Machine-learning estimates, not calculations

CdSe (10-10) [P6₃mc] with an Y₅Si₃ (0001) [P6₃/mcm] overlayer | surrogate r²SCAN+rVV10 (remark: this method failed a lab check: work of separation) | work of separation: 1.9 J m⁻²
Ga₂O₃ (01-12) [R-3c] with a ZrO₂ (001) [P4₂/nmc] overlayer | surrogate r²SCAN+rVV10 | work of separation: 2.43 J m⁻²
Pm-3m ScPt3(110) on P-3m1 CaI2(0001) | surrogate r²SCAN+rVV10 (remark: this method failed a lab check: work of separation) | work of separation: 0.7 J m⁻²
P63/mmc AuSn(0001) on P63mc ZnS(0001)A [4H polytype] | surrogate r²SCAN+rVV10 (remark: this method failed a lab check: work of separation) | work of separation: 1.33 J m⁻²